Neural-network predictions (not calculations):

ML-DFT-r2SCAN predicts that largely disordered Zr₃Zn deposited on a-ZrO₂ (remark: a learned potential made the glass) has an unrelaxed work of separation of 4.2 J/m².

ML-DFT-r2SCAN predicts that ZnZr deposited on a-SiO₂ (remark: a learned potential made the glass) has an unrelaxed work of separation of 1.3 J/m².

ML-DFT-r2SCAN gives BeSn deposited on a-HfO₂, with 2 interfacial O atoms per nm² (remark: a learned potential made the glass) an unrelaxed work of separation of 2.8 J/m².

ML-DFT-r2SCAN gives CrTc deposited on a-HfO₂, with 7 interfacial O atoms per nm² (remark: a learned potential made the glass) an unrelaxed work of separation of 2.7 J/m².

ML-DFT-r2SCAN gives Ta₃Ir deposited on a-Al₂O₃ (remark: a learned potential made the glass) an unrelaxed work of separation of 3.0 J/m².

ML-DFT-r2SCAN predicts that largely disordered Tc₃Pb deposited on a-ZrO₂ (remark: a learned potential made the glass) has an unrelaxed work of separation of 1.0 J/m².

ML-DFT-r2SCAN gives crystalline V₃Mo deposited on a-Al₂O₃, with 7 interfacial O atoms per nm² (remark: a learned potential made the glass) an unrelaxed work of separation of 1.9 J/m².

ML-DFT-r2SCAN predicts that Lu3La on amorphous HfO2 (remark: a learned potential made the glass) has an unrelaxed work of separation of 3.9 J/m².

ML-DFT-r2SCAN gives crystalline Mo₃Zr deposited on a-Al₂O₃ (remark: a learned potential made the glass) an unrelaxed work of separation of 3.0 J/m².

ML-DFT-r2SCAN gives NiZn deposited on a-HfSiO₄ (remark: a learned potential made the glass) an unrelaxed work of separation of 0.6 J/m².

ML-DFT-r2SCAN gives Ni₃Zr deposited on a-Al₂O₃, with 4.5 interfacial O atoms per nm² (remark: a learned potential made the glass) an unrelaxed work of separation of 3.0 J/m².

ML-DFT-r2SCAN predicts that largely disordered BeW on amorphous Al2O3 (remark: a learned potential made the glass) has an unrelaxed work of separation of 2.9 J/m².

ML-DFT-r2SCAN gives crystalline Nb₃TiN₄ deposited on a-HfSiO₄, with 2 interfacial O atoms per nm² (remark: a learned potential made the glass) an unrelaxed work of separation of 2.3 J/m².

ML-DFT-r2SCAN gives Ti3Au on amorphous ZrO2 (remark: a learned potential made the glass) an unrelaxed work of separation of 3.8 J/m².

ML-DFT-r2SCAN predicts that MgW deposited on a-ZrO₂ (remark: a learned potential made the glass) has an unrelaxed work of separation of 2.1 J/m².

ML-DFT-r2SCAN predicts that crystalline Nb₃TaN₄ deposited on a-HfO₂, with 7 interfacial O atoms per nm² (remark: a learned potential made the glass) has an unrelaxed work of separation of 4.2 J/m².

ML-DFT-r2SCAN predicts that crystalline WZrC₂ deposited on a-HfO₂ (remark: a learned potential made the glass) has an unrelaxed work of separation of 1.9 J/m².

ML-DFT-r2SCAN predicts that Co₃Nb deposited on a-ZrO₂ (remark: a learned potential made the glass) has an unrelaxed work of separation of 2.7 J/m².

ML-DFT-r2SCAN gives crystalline Rh₃Nb deposited on a-HfSiO₄ (remark: a learned potential made the glass) an unrelaxed work of separation of 1.7 J/m².

ML-DFT-r2SCAN predicts that Ni₃Ba deposited on a-ZrO₂ (remark: a learned potential made the glass) has an unrelaxed work of separation of 1.9 J/m².

ML-DFT-r2SCAN predicts that crystalline Ga₃WN₄ deposited on a-ZrO₂, with 4.5 interfacial O atoms per nm² (remark: a learned potential made the glass) has an unrelaxed work of separation of 4.1 J/m².

ML-DFT-r2SCAN gives largely disordered Zr₃Ni deposited on a-Al₂O₃ (remark: a learned potential made the glass) an unrelaxed work of separation of 3.9 J/m².

ML-DFT-r2SCAN predicts that Ca3Pt on amorphous ZrO2 with 7 O/nm² between them (remark: a learned potential made the glass) has an unrelaxed work of separation of 3.1 J/m².

ML-DFT-r2SCAN predicts that Sb₃W deposited on a-ZrO₂, with 7 interfacial O atoms per nm² (remark: a learned potential made the glass) has an unrelaxed work of separation of 2.0 J/m².

ML-DFT-r2SCAN predicts that crystalline Ir₃Mo deposited on a-ZrO₂, with 4.5 interfacial O atoms per nm² (remark: a learned potential made the glass) has an unrelaxed work of separation of 2.7 J/m².

ML-DFT-r2SCAN gives AuOs on amorphous SiO2 (remark: a learned potential made the glass) an unrelaxed work of separation of 0.1 J/m².

ML-DFT-r2SCAN predicts that crystalline TiWC₂ deposited on a-ZrO₂, with 7 interfacial O atoms per nm² (remark: a learned potential made the glass) has an unrelaxed work of separation of 3.1 J/m².

ML-DFT-r2SCAN predicts that Ba₃Al deposited on a-HfSiO₄ (remark: a learned potential made the glass) has an unrelaxed work of separation of 2.5 J/m².

ML-DFT-r2SCAN gives Tl₃La deposited on a-ZrO₂ (remark: a learned potential made the glass) an unrelaxed work of separation of 1.9 J/m².

ML-DFT-r2SCAN predicts that Ta₃Pt deposited on a-ZrO₂ (remark: a learned potential made the glass) has an unrelaxed work of separation of 3.6 J/m².

ML-DFT-r2SCAN predicts that OsRu deposited on a-HfSiO₄ (remark: a learned potential made the glass) has an unrelaxed work of separation of 1.1 J/m².

ML-DFT-r2SCAN predicts that crystalline N deposited on a-ZrO₂, with 2 interfacial O atoms per nm² (remark: a learned potential made the glass) has an unrelaxed work of separation of 3.0 J/m².